crystal & space group & theory & conduction-band spin splitting [meV] \\
\hline
BiI2Cl & C2/m & ML-r2SCAN+SOC & 0.0 \\
Na8As2Se & Immm, orthorhombic & ML-r2SCAN+SOC & 0.0 \\
TlRuTeO6 & P312, trigonal & ML-r2SCAN+SOC & 1.4 \\
CsNa3Zn2Pb2 & Pm, monoclinic & ML-r2SCAN+SOC & 47.7 \\
aluminium(II) oxide & Imm2, orthorhombic & ML-r2SCAN+SOC & 0.0 \\
barium platinate & Pbca, orthorhombic & ML-r2SCAN+SOC & 0.0 \\
CaAg2ZrF8 & I-4, tetragonal & ML-r2SCAN+SOC & 0.0 \\
BiTiVO6 & P2_12_12, orthorhombic & ML-r2SCAN+SOC & 31.5 \\
NaTi2Ge2NOF18 & P-1, triclinic & ML-r2SCAN+SOC & 0.0 \\
Sr2ZrTe4 & Ama2, orthorhombic & ML-r2SCAN+SOC & 0.0 \\
P13H8Br4N2 & P-1, triclinic & ML-r2SCAN+SOC & 0.0 \\
Sr2CdBiSb & Cmc2_1, orthorhombic & ML-r2SCAN+SOC & 10.3 \\
Cs2KTaTe4 & I-42m, tetragonal & ML-r2SCAN+SOC & 0.1 \\
SrTe2 & I4/mcm, tetragonal & ML-r2SCAN+SOC & 0.0 \\
Fr2LiNbTe4MoS4 & P2, monoclinic & ML-r2SCAN+SOC & 1.9 \\
KCaAlH6 & F-43m, cubic & ML-r2SCAN+SOC & 0.0 \\